Approximate values: calculated results with some random noise added.

Q: What is the approximate r2SCAN (VASP, relaxed) electron SBH shift for a-Ti0.33Si0.67/Si (contact sample 4, dopant: As_Si, plane 4, site 1, NN: 4 Si)? A: -0.94 eV.
In the case of iridium containing dissolved palladium at 500 kelvin, the lowest site segregation energy ΔE_seg from approximate DFT-r2SCAN is -0.6 eV.
Based on approximate r2SCAN+rVV10 with HSE06 band edges, the VBO (ZnGa2Se4 − ZnP2) for ZnGa2Se4 (100) on a ZnP2 (001) substrate is estimated at -0.42 eV.
For Ga on Hf's site next to Sc on Hf's site in HfZrO4 (Pc, an ordered alloy) (remark: Ga_Hf–Sc_Hf(-4) can rearrange into a lower defect; some electrons of Ga_Hf–Sc_Hf(-4) may be the host's own; the host may rearrange around Ga_Hf–Sc_Hf(-4)), approximate PBE0 gives the transition level (-2/-4) above E_v as 6.18 eV.
For reference, the approximate r2SCAN with hybrid band edges VBO (4H-SiC − Ga0.9Hf0.1O1.55) for the Ga0.9Hf0.1O1.55/4H-SiC interface (remark: a learned potential made the glass) is about 3.06 eV.
At the approximate DFT-r2SCAN level, the energy of the highest saddle point for an impurity jump for Zr migration by the vacancy mechanism in Ru (P63/mmc, hcp, on Ru's site, paired with a vacancy of Ru) is about 0.10 eV.
Note that the approximate DFT-r2SCAN double donor level (+2/+1) above E_v for a defect pair of a substitutional As impurity and a substitutional As impurity in diamond cubic elemental silicon (Fd-3m) is -0.02 eV.
